Output of a DFT surrogate for materials that may not exist

According to ML-r²SCAN+rVV10 with HSE06 band edges, CaMnO3(001) covered by Ir(110) (remark: this method failed a lab check) has a Schottky barrier height for electrons of 0.10 eV.